Approximate values: calculated results with some random noise added.

The entry for a F_O-C_O pair in β-gallium oxide (remark: C_O–F_O(+6) may not be converged; C_O(+5) may not be converged) records the approximate DFT-r2SCAN E_bind (C_O••••• + F_O• ⇌ (C_O–F_O)••••••, positive = bound) as -1.20 eV.
For the E_bind (EF at the CBM, positive = bound) of a Gaᵢ-Zn_Ga pair in β-gallium oxide, approximate DFT-HSE06 yields about 0.90 eV.
Density functional theory with approximate DFT-HSE06 puts the E_bind (Al_Ge′ + Bi_Ge• ⇌ (Al_Ge–Bi_Ge)×, positive = bound) for a Bi_Ge-Al_Ge pair in germanium at 0.26 eV.
Note that the approximate DFT-HSE06 E_bind (EF at the VBM, positive = bound) for a Liᵢ-Ca_Ga pair in gallium nitride is 0.20 eV.
Using approximate DFT-HSE06, we find that the E_bind (EF at midgap, positive = bound) for a Fᵢ-Sn_In pair in bixbyite indium oxide (Ia-3) (remark: F_i can rearrange into a lower defect) is 0.50 eV.
